Estimated by a model fitted to DFT

estimated HSE06 gives one Br atom in place of a host O atom with W on the Hf sublattice as its nearest neighbour in polar orthorhombic HfO2 (remark: shallow levels aren't counted) a transition level below conduction band (0/-2) of 1.29 eV.
ML-predicted HSE06 predicts that the Be_Al substitutional defect next to the Li-on-Al substitution in alpha-Al2O3 (R-3c) (remark: shallow levels aren't counted) has a -1/-2 thermodynamic level below the CBM of 6.28 eV.
surrogate HSE06 predicts that a P_O substitution next to Te on the O site in beta-Ga2O3 (remark: shallow levels aren't counted) has a +3/+1 thermodynamic level below the CBM of 2.38 eV.